These calculated values have been blurred a little, so none is exact.

Our approximate HSE06+SOC estimate of the electron Schottky barrier shift ΔφBn for substitutional Al on Si site 1 of plane 3, with 4 Si nearest neighbors, in sample 14 of an amorphous Ti0.50Si0.50 contact to Si (remark: the film changed) is about 0.45 eV.
When substitutional Al on Si site 1 of plane 4, with 4 Si nearest neighbors, in sample 14 of an amorphous Ti0.50Si0.50 contact to Si is treated with approximate r2SCAN (VASP, relaxed, k points: 4), the electron Schottky barrier shift ΔφBn is 0.3 eV.
Q: What is the approximate HSE06+SOC electron Schottky barrier shift ΔφBn for P in a void of the film (site 3, with 2 Ti, 2 Ge and 2 Si as neighbours) at a contact of amorphous Ti0.50(Si,Ge)0.50 on Si0.5Ge0.5, sample 17? A: about 0.0 eV.
Approximate r2SCAN (VASP, unrelaxed, k points: 2) predicts the electron Schottky barrier shift ΔφBn for Ga_Ge in the amorphous layer of the a-Ti0.50(Si,Ge)0.50/Si0.5Ge0.5 contact (sample 13, site 1, neighbors: 5 Ti + 1 Ge) to be about -0.01 eV.
This section concerns the Sn-for-Si substitution in layer 1 of a-Ti0.50Si0.50/Si interface sample 11 (site 1, NN: 3 Ti + 3 Si), whose electron Schottky barrier shift ΔφBn in approximate HSE06 (Ansatz, unrelaxed, spin orbit: False) is about 0.1 eV.
Within approximate HSE06+SOC, the electron Schottky barrier shift ΔφBn for substitutional Ga on Si site 5 (6 Ti and 3 Si neighbors) in the film of the amorphous Ti0.50Si0.50/Si contact (sample 2) comes to 0.05 eV.
Entry for sample 3 of the Si0.5Ge0.5/amorphous Ti0.62(Si,Ge)0.38 junction with Si replaced by Sn at site 1 of plane 1 (neighbour shell of 3 Ti, 2 Ge and 1 Si): approximate r2SCAN (Ansatz, unrelaxed) electron Schottky barrier shift ΔφBn = about -0.05 eV.
The electron Schottky barrier shift ΔφBn obtained with approximate HSE06+SOC for the As_Si defect with 3 Ti and 3 Si in its coordination shell at site 4 in plane 1 of the Si/a-Ti0.50Si0.50 junction (wide sample 1) is 0.0 eV.
